Estimated by a model fitted to DFT

SiO2, Al(i)(0), α-quartz
functional: ML-estimated r2SCAN
energy barrier for diffusion (excluding formation): 1.17 eV